Properties predicted by machine learning for materials that may not exist (not first-principles results).

With an ML model of the study of a defect (r2SCAN, against HSE06's band edges), we obtain for a gallium substitutional on indium in indium(III) phosphide (InP) (space group No. 216) (remark: further charges may be stable) an E_form (mid-gap Fermi level, growth conditions favoring the defect) of 0.05 eV.
Calculations on a film of orthorhombic antimony trisulfide (100) on trigonal silica(01-11) with ML-r2SCAN+rVV10 (remark: this method failed a lab check) yield an ideal work of separation (W_sep) of 0.63 J m-2.
Calculations on Cr2ZrS4 (space group C2/m) with ML-PBEsol + SOC yield a room-temperature resistivity of 103 uOhm cm.
With ML-r2SCAN, we obtain for LiB3H8 (space group No. 11) a B0 of 14.0 GPa.
With ML-r2SCAN+rVV10, we obtain for Ce3TeI4Br3 (space group P3m1) an electron band mass of 26.4 m₀.
With ML-r2SCAN, we obtain for Ta10MgBa4O30 (space group No. 44) an electron band mass of 0.95 m₀.
Calculations on La4Al4GaCo2Ni8 (space group Cmcm) with ML-r2SCAN yield an ωp of 2.16 eV.
Calculations on the Mg2Cu/CdZnTe2(001) interface with ML-r2SCAN with HSE06 band edges (remark: this method failed a lab check) yield an electron injection barrier of 0.32 eV.
With ML-HSE06, we obtain for AlScOS2 (space group No. 57) an electronic part of the relative permittivity (εel) of 5.11.
Calculations on Ti9Li4Si3B3C8 (space group No. 123) with ML-r2SCAN yield an E_f of -0.71 eV atom⁻¹.
With ML-r2SCAN, we obtain for La6RuPd5 (space group Cmmm) an E_f of -0.69 eV atom⁻¹.
With ML-r2SCAN+rVV10, we obtain for non-crystalline Pb0.45Si0.06S0.49 (remark: a learned potential made the glass) a Young's modulus E of 23.0 GPa.
With ML-r2SCAN with HSE06 band edges, we obtain for the niobium diboride/O-terminated diamond(111) interface (remark: this method failed a lab check) an electron injection barrier of 3.86 eV.
With ML-r2SCAN, we obtain for CdSiSb2 (space group I-42d) a predicted band gap of 0.66 eV.
With ML-r2SCAN with HSE06's shift, we obtain for non-crystalline P0.56Se0.44 (remark: a learned potential made the glass; this method failed a lab check) a predicted optical band gap (Tauc) of 1.61 eV.
With ML-RPBE, we obtain for AlIr3(0001) (space group No. 194) a RPBE adsorption energy of O of 0.20 eV.
Calculations on a HfY gate electrode on a-ZrO2 with ML-r2SCAN (remark: a learned potential made the glass; this method failed a lab check) yield an effective work function (EWF) of 3.60 eV.
With ML-r2SCAN+rVV10, we obtain for Pd2RbSe3 (space group No. 166) an electron band mass of 0.37 m₀.
With ML-r2SCAN with HSE06 band edges, we obtain for the tungsten digermanide/SiGe(100) interface (remark: this method failed a lab check) an electron injection barrier of 0.72 eV.
Calculations on amorphous Ta73Zr18Ge9 oxide with ML-r2SCAN with HSE06's shift (remark: a learned potential made the glass; this method failed a lab check) yield a predicted optical band gap (Tauc) of 4.75 eV.
With ML-r2SCAN, we obtain for the Ru impurity in HCP Co at T = 600 K a ΔG_seg at grain boundaries of -0.20 eV.
Calculations on aluminum in gold at 550 K with ML-r2SCAN yield a ΔG_seg at grain boundaries of -0.29 eV.
With ML-r2SCAN, we obtain for AlRh3(1 1 2) (space group No. 139) a hydrogen adsorption energy calculated with the r²SCAN functional of -0.70 eV.
With ML-r2SCAN+rVV10, we obtain for Au10TiN3H9Cl2 (space group No. 5) a shear modulus μ of 11.7 GPa.
Calculations on IrMg8Si2 (space group No. 12) with ML-r2SCAN yield a B0 of 60 GPa.
Calculations on Sn5As6 (space group No. 12) with ML-PBEsol yield a room-temperature resistivity of 20.0 uOhm cm.
With ML-r2SCAN, we obtain for a-Ta0.34Mg0.26Ni0.22W0.18 (remark: a learned potential made the glass) a mass density (ρ) of 11.36 g/cm^3.
With ML-PBEsol, we obtain for LaIn2Ni2 (space group No. 164) an E_f of -0.40 eV atom⁻¹.
Calculations on Sr4O4Se3 (space group No. 6) with ML-r2SCAN yield a valence-band hole effective mass of 1.24 m₀.
Calculations on a TiSn gate electrode on a-Al2O3 with ML-r2SCAN (remark: a learned potential made the glass; this method failed a lab check) yield an effective work function (EWF) of 4.08 eV.
Calculations on non-crystalline Mo–Sb–Te (25 at.% Mo, 50 at.% Sb and 25 at.% Te) with ML-r2SCAN+rVV10 (remark: a learned potential made the glass) yield a formation energy of 0.01 eV atom⁻¹.
With an ML model of a dielectric-dependent hybrid + SOC, we obtain for the β-Al2O3/β-Al0.5In0.25Ga1.25O3 heterojunction, coherently strained to (001)-oriented β-Ga2O3 (remark: this method failed a lab check) a valence-band offset (β-Al2O3 minus β-Al0.5In0.25Ga1.25O3) of -0.37 eV.